Estimates for ideal, clean interfaces

Calculations on Si3Ge(110) (P-4m2) [diamond structure (100)]/LaTaO4(100) (P21/c) with surrogate r²SCAN+rVV10 yield an ideal work of separation of 1.3 J/m^2.